Within ML-r²SCAN+rVV10, monolayer h-BN on Pd(111) is found to have an ideal work of separation (unrelaxed) of 0.54 J m-2. Within ML-r2SCAN meta-GGA, the (01-12) surface of ScMg2Au4Zn in R-3m is found to have a work function φ of 4.07 eV. Within ML-RPBE, the (102) surface of Cu3AsS4 in I-42m is found to have an adsorption energy of CH₃ calculated with the RPBE functional of 0.61 eV. orthorhombic Al₃ZnRh₁₄ intermetallic in No. 60 was studied in ML-r2SCAN meta-GGA, where its ωp equals 3.66 eV. Within ML-r²SCAN+U+rVV10, Fr3Ca2Cl7 in I4/mmm is found to have an effective mass of electrons of 0.40 m0. Within ML-r2SCAN meta-GGA, cubic lanthanum magnesium nitride LaMg₃N₃ in No. 214 is found to have an E_form of -0.96 eV/atom. Within ML-r2SCAN meta-GGA, monoclinic N₁₄O₆Si₁₇ in No. 4 (at 300 K) is found to have a κ_lat without phonon-isotope scattering of 44 W m-1 K-1. Within ML-r2SCAN meta-GGA, tetragonal ordered LaGa₀.₅Al₃.₅ in No. 115 is found to have a B0 of 73 GPa. Within ML-r²SCAN+rVV10, amorphous 98SiO₂-2MgO (mol%) (remark: a learned potential made the glass) is found to have an energy of formation ΔEf of -2.97 eV/atom. S-terminated 211 MAX-structured Ti₂SC(0001) with a Li(110) overlayer was studied in ML-r²SCAN+rVV10 (remark: this method failed a lab check), where its W_sep equals 2.43 J m-2. Within ML-DFT (PBEsol), the (11-20) face of hexagonal lithium cadmium oxide Li₂Cd₅O₅ in No. 193 is found to have a surface formation energy of 0.69 J m-2. the TaPd₂ bilayer was studied in ML-r²SCAN+rVV10 (remark: this method failed a lab check), where its work of separation W_sep equals 0.406 J m-2. amorphous Si61Ta26Al13 oxynitride with 19% N was studied in ML-r2SCAN meta-GGA (remark: a learned potential made the glass), where its per-atom formation energy equals -2.51 eV/atom. Within ML-r²SCAN+rVV10, the monolayer MoSi₂N₄/TiTe₂ interface is found to have an ideal work of separation (unrelaxed) of 0.28 J m-2. Within ML-r²SCAN+rVV10 with HSE06 band edges, a Sn-on-In substitution in cubic ordered In₀.₂₅Ga₀.₇₅As in No. 215 (remark: further charges may be stable) is found to have a (0/−1) charge transition level above the VBM of 1.43 eV. Within ML-r2SCAN meta-GGA, tetragonal strontium europium oxide SrEuO in No. 129 is found to have an E_form of -2.11 eV/atom. IrSi/H-terminated diamond(001) was studied in ML-r2SCAN meta-GGA, where its interface energy equals 2.07 J m-2. Ba9Al5C6N19 in P2/c was studied in ML-r2SCAN meta-GGA (remark: without LO-TO splitting), where its highest-frequency Γ mode without LO–TO splitting equals 2129 cm-1. monoclinic At₆Br₃H₆LiV₂ in No. 5 was studied in ML-r²SCAN+U+rVV10, where its estimated band gap equals 1.03 eV. Within ML-r2SCAN meta-GGA, largely disordered RhTi on amorphous HfSiO4 with 7 O/nm² between them (remark: a learned potential made the glass) is found to have a work of separation W_sep without relaxation of 2.52 J m-2. Within ML-r²SCAN+rVV10, monoclinic cerium thallium lead chloride CeTl₉Pb₂Cl₂₁ in No. 8 is found to have an E_form of -1.37 eV/atom. Cs2CuInF6 in P21/c was studied in ML-HSE06 hybrid DFT, where its estimated band gap equals 2.16 eV. Within ML-HSE06 hybrid DFT, monoclinic zinc cadmium cobalt germanide Zn₂Cd₁₂Co₃Ge in No. 12 is found to have an estimated band gap of 0.00 eV. orthorhombic La₃Ag₉Mg₂ intermetallic in No. 71 was studied in ML-r2SCAN meta-GGA, where its ωp equals 3.49 eV.